Properties predicted by machine learning for real and hypothetical materials:

| Compound | Space group | Method | Lowest plasmon excitation energy [eV] |
|---|---|---|---|
| Ca2AlSi2HgAs4 | I4mm | ML-DFT (r2SCAN) | 15.1 |